# Approximate values from a learned model for possibly hypothetical materials

ML-r2SCAN with HSE06 band edges run on Cu2CaS2 (P-3m1, no. 164), substitutional vanadium impurity at the Cu site, at the chemical potential limit most favorable to the defect (remark: further charges may be stable) finished: defect formation enthalpy with the Fermi energy at midgap = 2.49 eV
ML-r2SCAN with HSE06 band edges run on BeTe(001) covered by V3Ir (remark: this method failed a lab check) finished: n-type Schottky barrier height = 2.23 eV
ML-hybrid DFT (HSE06) run on a-Ga-S (42 at.% S, balance Ga) (remark: a learned potential made the glass) finished: predicted E_g excluding tail states = 2.42 eV
ML-r2SCAN with HSE06 band edges run on TaMg2N3 (Cmc21, no. 36), vacancy on the Mg sublattice, at the chemical potential limit most favorable to the defect (remark: further charges may be stable) finished: defect formation enthalpy with the Fermi energy at midgap = 4.21 eV
an ML model of the study of adsorption in HSE06 (starting from r2SCAN+rVV10's structures) run on UAs2 (P4/nmm), (100) surface finished: CO adsorption energy (HSE06) = -0.87 eV
ML-DFT (r2SCAN) run on Ga2AsP(110) covered by YAg finished: interface energy = -1.35 J/m²
ML-DFT (PBEsol) run on Ni3Fe (Fm-3m, no. 225) finished: electrical resistivity at 300 K = 2.29 μΩ cm
ML-hybrid DFT (HSE06) run on AgGa3LiRbF12 (C2/c, no. 15) finished: predicted energy band gap = 4.74 eV
an ML model of the study of a defect (r2SCAN, against HSE06's band edges) run on β-AlF3, H interstitial defect (remark: further charges may be stable) finished: formation energy of the defect with the Fermi level at mid-gap, under growth conditions that favour it = 1.89 eV
ML-r2SCAN+U run on Fe6Mn5Ba3O20 (P21, no. 4) (remark: without LO-TO splitting) finished: highest-frequency Γ mode without LO–TO splitting = 715 cm-1
ML-r2SCAN+U run on BaSb2S6 (P-31m) finished: CBM effective mass = 0.64 mₑ
ML-r2SCAN+rVV10 run on amorphous zinc tungsten indium oxide (W/(Zn+W+In) = 0.27, In/(Zn+W+In) = 0.15) (remark: a learned potential made the glass) finished: formation energy relative to the pure elements = -1.88 eV/atom
ML-HSE06 with spin–orbit coupling run on interface of InP0.8125Sb0.1875 with In0.3125Al0.6875As0.875P0.125, (001) orientation, at the in-plane lattice constant of InP (remark: this method failed a lab check) finished: VBO (InP0.8125Sb0.1875 − In0.3125Al0.6875As0.875P0.125) = 0.35 eV
ML-HSE06 with spin–orbit coupling run on interface of In0.375Ga0.625As0.875Sb0.125 with In0.125Ga0.875As, (001) orientation, at the in-plane lattice constant of InP (remark: this method failed a lab check) finished: CBO (In0.125Ga0.875As − In0.375Ga0.625As0.875Sb0.125) = 0.09 eV
ML-r2SCAN+rVV10 run on monolayer α-In2Se3 (octahedral In down) in contact with VS2 finished: work per unit area to rigidly separate the interface = 0.25 J/m²
ML-r2SCAN+rVV10 run on amorphous zinc tin magnesium oxide (Sn/(Zn+Sn+Mg) = 0.36, Mg/(Zn+Sn+Mg) = 0.19) (remark: a learned potential made the glass) finished: tensile modulus = 117 GPa